Formula; Symmetry; Method; Predicted band gap Eg [eV]
ZrTi₂Nb; No. 8; ML-r2SCAN+D4; 0.00